Estimated by a model fitted to DFT

monoclinic HfO2, substitutional Ba on the Hf sublattice next to a Cr atom at an interstitial site
functional: ML-estimated HSE06
remark: shallow levels aren't counted
E_C − ε(+1/0): 2.98 eV

SiC (F-43m), S migration by the interstitial mechanism, 3C, charge +1
functional: ML-HSE06
migration barrier: 1.93 eV

bulk 2H-MoS2, Si atom occupying a Mo site beside B substituting for Mo
functional: ML-estimated HSE06
remark: shallow levels aren't counted
-1/-2 transition level relative to the CBM (downward): 0.79 eV

wurtzite AlN, interstitially diffusing Mn in charge state +1
functional: ML-predicted r2SCAN
hopping barrier for long-range diffusion: 2.61 eV

baddeleyite (ZrO2), Na occupying one Zr site and a single O interstitial side by side
functional: ML-HSE06
remark: shallow levels aren't counted
0/-1 thermodynamic level (from VBM): 1.21 eV

zinc-blende GaP, one Se atom in place of a host P atom immediately neighbouring the Ta_Ga substitutional defect
functional: ML-estimated HSE06
remark: shallow levels aren't counted
thermodynamic +2/+1 level above the valence band: 0.65 eV

diamond cubic Si (Fd-3m), one Fe atom in an interstitial position and one Be atom in an interstitial position side by side
functional: ML-HSE06
remark: shallow levels aren't counted
(+1/0) level measured from the valence band maximum: 0.85 eV

zinc-blende AlAs (F-43m), vacancy of Al next to interstitial H
functional: ML-predicted HSE06
remark: shallow levels aren't counted
E(-1/-2) − E_VBM: 1.31 eV

rutile TiO2, Si on the Ti sublattice and the P_O substitutional defect on neighbouring sites
functional: estimated HSE06
remark: shallow levels aren't counted
ε(+3/-1) measured down from the conduction band edge: 1.17 eV

HfZrO4 (Pc), substitutional P on the O sublattice next to Re at a Hf site, an ordered alloy
functional: ML-estimated HSE06
binding energy of the complex formed via P_O(-1) + Re_Hf(+2) → P_O–Re_Hf(+1): 1.57 eV

diamond, F on the C sublattice and the Ge-on-C substitution side by side
functional: ML-predicted HSE06
remark: shallow levels aren't counted
thermodynamic 0/-1 level above the valence band: 3.17 eV

sapphire (Al2O3), Ti at a site normally held by Al directly beside the Fe_i defect
functional: surrogate HSE06
remark: shallow levels aren't counted
transition level below conduction band (+2/+1): 4.83 eV

alpha-quartz SiO2 (P3221), beryllium substituting for silicon next to an extra, interstitial copper atom
functional: ML-HSE06
remark: shallow levels aren't counted
ε(+1/0) − E_V: 2.24 eV

Pt (Fm-3m), F_Pt-V_Pt pair, fcc
functional: ML-r2SCAN
energy barrier for diffusion (excluding formation): 0.63 eV

BAs (F-43m), Sr_i(+2), zinc-blende
functional: ML-HSE06
migration energy: 1.92 eV

α-SnO (P4/nmm), first-neighbour pair formed by the Si_O substitutional defect and substitutional P on the O site
functional: surrogate HSE06
binding energy (positive if they attract) (between neutral defects): 1.14 eV

alpha-BeO, Na_Be substitutional defect as a nearest neighbour of Cu substituting for Be
functional: surrogate HSE06
remark: shallow levels aren't counted
+2/+1 transition level relative to the CBM (downward): 9.55 eV

InGaZnO4 (P2/m), nearest-neighbour pair of Te at a site normally held by O and a single Hf atom replacing In, an ordered alloy
functional: ML-HSE06
binding energy (positive if they attract) (between neutral defects): 0.05 eV

GaAs (F-43m), Pd migration by the interstitial mechanism, zinc-blende, charge 0
functional: surrogate r2SCAN
migration barrier: 0.33 eV

zinc-blende SiGe (F-43m), Al on Ge's site next to Sc on Si's site, an ordered alloy
functional: ML-estimated HSE06
pair binding energy (Al_Ge(-1) + Sc_Si(-1) + h⁺ → Al_Ge–Sc_Si(-1)): -0.04 eV

ZrSiO4 (I41/amd), first-neighbour pair formed by one Al atom in place of a host Zr atom and the Na_Zr substitutional defect
functional: ML-HSE06
remark: shallow levels aren't counted
-3/-4 level, VBM-referenced: 2.28 eV

orthorhombic Si2N2O, La_Si-Cr_i complex
functional: estimated HSE06
binding energy (positive if they attract) (La_Si(0) + Cr_i(+2) → La_Si–Cr_i(+2)): 1.04 eV

CaF2 (Fm-3m), platinum migration by the interstitial mechanism, fluorite-type, charge 0
functional: ML-predicted r2SCAN
migration enthalpy: 1.01 eV

WSe2 (P63/mmc), Sn interstitial in the +2 charge state, bulk 2H
functional: surrogate r2SCAN
energy barrier for diffusion (excluding formation): 1.63 eV

bixbyite Y2O3, nearest-neighbor pair of potassium at an yttrium site and hafnium on the yttrium site
functional: ML-HSE06
pair binding energy for a Fermi level at the conduction band's bottom: 0.1 eV

hexagonal La2O3, Fe on La's site next to interstitial La
functional: ML-predicted HSE06
binding energy with the Fermi level at mid-gap: 1.41 eV

bulk 2H-WS2, -1 state of As_int
functional: ML-estimated HSE06
energy barrier for diffusion (excluding formation): 0.99 eV

cubic Sc2O3, nearest-neighbour configuration of the Be_Sc substitutional defect and interstitial Na
functional: ML-estimated HSE06
remark: shallow levels aren't counted
transition level for 0/-1 relative to the VBM: 5.7 eV

rutile SnO2 (P42/mnm), nearest-neighbor pair of Li replacing a Sn atom and a Ca_Sn substitution
functional: surrogate HSE06
complex binding energy, Ca_Sn(0) + Li_Sn(+1) → Ca_Sn–Li_Sn(+1): 2.21 eV

cubic BN, substitutional Sr on the B site with the C_N substitutional defect as its nearest neighbour
functional: ML-estimated HSE06
complex binding energy, C_N(-1) + Sr_B(-1) → C_N–Sr_B(-2): -1.55 eV

WC-type TaN, P_Ta-V_Ta pair
functional: surrogate r2SCAN
activation energy for migration: 3.33 eV

zinc-blende ZnSe, Nb on Zn moving with a neighbouring V_Zn [+1]
functional: ML-estimated HSE06
migration barrier: 1.78 eV